# Properties predicted by machine learning (not calculations)

- TaNiSi (Pnma): ML-r2SCAN+rVV10 estimated energy gap 0.0 eV
- a-As57Ge36Te7: ML-HSE06 (remark: a learned potential made the glass) estimated bandgap without tail states 1.5 eV
- Cs2Pa3(HPO3)4(PO4)2 (C2/m): ML-r2SCAN+U shear modulus G 20 GPa
- orthorhombic TlGa4Sb5 (Cmc2_1): ML-HSE06 E_f -0.1 eV atom⁻¹
- tetragonal Ti2Pd9Zn (P4/mmm), V_Ti^0, Ti-rich: ML-r²SCAN energy of formation 3.7 eV
- C10H16O5 (Pcca), O vacancy: ML-r2SCAN with HSE06 band edges (remark: further charges may be stable) donor level (+/0) above Ev 1.2 eV
- monoclinic Th2Zr3Si4 (P2_1/c), (100) facet: an ML model of the study of adsorption in HSE06+D4 (starting from r2SCAN's structures) E_ads(S) from HSE06+D4 -2.9 eV
- YInN2 (Pna21): ML-r²SCAN (remark: without LO-TO splitting) highest optical phonon frequency at Γ 615 cm⁻¹